According to ML-r2SCANh, K₃Rb₂Na₃Tl₃InF₁₈ in P1̄, #2 (remark: without LO-TO splitting) has a highest phonon wavenumber at q = 0 (without LO–TO splitting) of 478 cm^-1.